Learned estimates of DFT results for known or invented materials:

ML-r²SCAN predicts that NaAlF$_{4}$ [P2$_{1}$/m, No. 11] has a static permittivity of 5.7.